Machine-learning estimates for materials that may not exist:

| crystal | symmetry | theory | electronic polarisability [Å³ per formula unit] |
|---|---|---|---|
| CoAs$_2$O$_6$ | P$\bar{1}$, no. 2 | ML-DFT-r2SCAN | 11 |